{"compound": "Fe(110) on LiGaO2(100) (β-NaFeO2 structure)", "method": "ML-r²SCAN+rVV10 with HSE06 band edges", "electron Schottky barrier [eV]": 1.4}
{"compound": "La(111) on top of MgF2(101) (rutile type)", "method": "ML-r²SCAN+rVV10 with HSE06 band edges", "electron Schottky barrier [eV]": 1.9}
{"compound": "Sn(100) on top of Y2Si2O7(110) (thortveitite type)", "method": "ML-r²SCAN+rVV10 with HSE06 band edges", "electron Schottky barrier [eV]": 2.5}
{"compound": "Ir(001) on top of NaTaO3(120) (orthorhombic perovskite type)", "method": "ML-r²SCAN+rVV10 with HSE06 band edges", "electron Schottky barrier [eV]": 0.9}
{"compound": "K(110) on MgO(110) (rock salt structure)", "method": "ML-r²SCAN+rVV10 with HSE06 band edges", "electron Schottky barrier [eV]": 2.4}
{"compound": "Ag(111) on top of BeAl2O4(101) (olivine type)", "method": "ML-r²SCAN+rVV10 with HSE06 band edges", "electron Schottky barrier [eV]": 4.8}
{"compound": "Ta(110) on top of MgWO4(−111) (wolframite type)", "method": "ML-r²SCAN+rVV10 with HSE06 band edges", "electron Schottky barrier [eV]": 0.7}
{"compound": "Ni(001) on top of Y2Si2O7(111) (thortveitite type)", "method": "ML-r²SCAN+rVV10 with HSE06 band edges", "electron Schottky barrier [eV]": 2.4}
{"compound": "Bi(0001) on top of Li2O(110) (antifluorite type)", "method": "ML-r²SCAN+rVV10 with HSE06 band edges", "electron Schottky barrier [eV]": 4.3}
{"compound": "Sr(111) on top of BeO(10−10) (wurtzite type)", "method": "ML-r²SCAN+rVV10 with HSE06 band edges", "electron Schottky barrier [eV]": 3.7}
{"compound": "Fe(110) on top of SrF2(110) (fluorite type)", "method": "ML-r²SCAN+rVV10 with HSE06 band edges", "electron Schottky barrier [eV]": 3.2}
{"compound": "RuAl(110) on top of HfSiO4(100) (zircon type)", "method": "ML-r²SCAN+rVV10 with HSE06 band edges", "electron Schottky barrier [eV]": 2.7}
{"compound": "AgMg(110) on Nb2O5(100) (B-type pentoxide structure)", "method": "ML-r²SCAN+rVV10 with HSE06 band edges", "electron Schottky barrier [eV]": 0.3}
{"compound": "W(110) on top of PbO(001) (litharge type)", "method": "ML-r²SCAN+rVV10 with HSE06 band edges", "electron Schottky barrier [eV]": 0.6}
{"compound": "Nb(110) on CuAlO2(01−12) (delafossite structure)", "method": "ML-r²SCAN+rVV10 with HSE06 band edges", "electron Schottky barrier [eV]": 1.7}
{"compound": "Au(111) on top of BaF2(110) (fluorite type)", "method": "ML-r²SCAN+rVV10 with HSE06 band edges", "electron Schottky barrier [eV]": 5.1}
{"compound": "Rh(111) on top of ZnO(11−20) (wurtzite type)", "method": "ML-r²SCAN+rVV10 with HSE06 band edges", "electron Schottky barrier [eV]": 0.4}
{"compound": "Os(0001) on top of Li2O(111) (antifluorite type)", "method": "ML-r²SCAN+rVV10 with HSE06 band edges", "electron Schottky barrier [eV]": 5.4}
{"compound": "Pt3Sn(111) on top of TiO2(101) (rutile structure)", "method": "ML-r²SCAN+rVV10 with HSE06 band edges", "electron Schottky barrier [eV]": 0.6}
{"compound": "Rh(001) on Sc2O3(110) (bixbyite structure)", "method": "ML-r²SCAN+rVV10 with HSE06 band edges", "electron Schottky barrier [eV]": 2.6}
{"compound": "Sn(100) on top of YOF(0001) (rhombohedral oxyfluoride type)", "method": "ML-r²SCAN+rVV10 with HSE06 band edges", "electron Schottky barrier [eV]": 3.1}
{"compound": "Pb(001) on top of LaPO4(001) (monazite type)", "method": "ML-r²SCAN+rVV10 with HSE06 band edges", "electron Schottky barrier [eV]": 3.0}
{"compound": "W(110) on top of ThO2(110) (fluorite type)", "method": "ML-r²SCAN+rVV10 with HSE06 band edges", "electron Schottky barrier [eV]": 2.2}
{"compound": "Rh(001) on top of ZrO2(001) (tetragonal zirconia structure)", "method": "ML-r²SCAN+rVV10 with HSE06 band edges", "electron Schottky barrier [eV]": 1.8}